Learned estimates of DFT results for possibly hypothetical materials (not simulated directly)

We ran ML-DFT-r2SCAN on Ba20Al11Te34NO (C2/c) (temperature: 300 K) and found that its heat capacity weighted anharmonic linewidth percent of frequency is 2.70.
When Rb9Ca6U3Bi2S21 (P-1) is calculated with ML-r2SCAN+rVV10, the distance to the next conduction band of its spin is 0.01 eV.
When Co(0001) on ReB2(10−10) (rhenium diboride structure) is calculated with ML-r2SCAN+rVV10 (remark: this method failed a lab check), the work of adhesion (at most twice the metal's surface energy) is 4.78 J/m².
We ran ML-DFT-r2SCAN on Dy5Zn3Ga3B3Rh9 (P4/mbm) and found that its mean sound speed is 2.95 km/s.
When Re(0001) on top of delafossite-structured PtCoO2(11−20) is calculated with ML-r2SCAN+rVV10, the spacing is 1.92 Å.
When MgZnCd2Sn4Sb8 (P21) is calculated with ML-r2SCAN+rVV10 and r2SCAN, the elastic constant (C66) is 23.1 GPa.
When hexagonal Nb2AlC(0001) deposited on cubic LiBr(110) is calculated with ML-r2SCAN+rVV10, the shortest distance across is 2.73 Å.
When a neutral Sr vacancy in Ba2SrNi3F14 (C2/c) (Sr-rich) is calculated with ML-DFT-r2SCAN, the unrelaxed formation energy is 13.9 eV.
We ran ML-r2SCAN+rVV10 on (HI)(I2) (P21/c) and found that its volume is 36.5 Å³ per atom.
When MnFe4Ru (F-43m) is calculated with ML-DFT-r2SCAN, the unscreened plasma energy of free electrons is 3.65 eV.
When the (010) surface plane of LuTaS4 (P2/c) (from the bulk band edges) is calculated with ML-DFT-HSE06, the electron affinity is 4.94 eV.
When La2ScP3 (P-3m1) is calculated with ML-DFT-r2SCAN, the interband ε2 (1.25 eV) is 11.8.
We ran ML-HSEsol on Hg3CdZn12S16 (I-4m2) and found that its net magnetic moment is 0.000 μB per atom.
When Mg2SiGe11Te10P28 (P-4m2) (temperature: 300 K) is calculated with ML-DFT-r2SCAN, the lattice thermal conductivity is 3.18 W/(m K).
When YPd8Sc2 (C2/m) is calculated with ML-DFT-r2SCAN, the interband ε2 (5 eV) is 8.10.
We ran ML-DFT-r2SCAN on ZnTi4Rh5 (P4/mmm) and found that its elastic constant (C33) is 255 GPa.
We ran ML-DFT-r2SCAN on RbRu2O3 (R-3m) and found that its elastic constant (C33) is 129 GPa.
We ran ML-DFT-r2SCAN on Hf2V3Ni (C2/m) and found that its reflectance (450 nm) is 54.7 %.
When Ce(001) on top of cubic perovskite-structured SrVO3(110) is calculated with ML-r2SCAN+rVV10 (remark: this method failed a lab check), the work of adhesion (at most twice the metal's surface energy) is 2.36 J/m².
We ran ML-DFT-r2SCAN on Y4In2Si6NiPd7 (P-4m2) and found that its hydrostatic bulk modulus is 130 GPa.
When the (10-14) surface plane of MnSiF6 (R-3) is calculated with ML-r2SCAN+U, the tensile surface stress averaged over directions is 0.49 N/m.
We ran ML-r2SCAN+U on ScGaSeO6 (P312) (temperature: 300 K) and found that its median lifetime (heat carriers) is 9.2 ps.
When P14H15Cl2N3Zn (P-1) is calculated with ML-DFT-HSE06, the predicted band gap with spin-orbit coupling is 3.50 eV.
When BiNiO(SbO4) (P-1) is calculated with ML-r2SCAN+U, the elastic constant (C66) is 43.2 GPa.